These calculated values have been blurred a little, so none is exact

Within approximate HSE06, S in place of one O atom beside Mg substituting for Hf in monoclinic HfO2 (P21/c) is found to have a E(+2/0) − E_VBM of 2.76 eV. Within approximate HSE06, the C_O-Cl_O pair in m-ZrO2 (remark: a level of C_O–Cl_O may be missing) is found to have a binding energy (attraction positive) for C_O(-2) + Cl_O(+1) → C_O–Cl_O(-1) of 0.26 eV.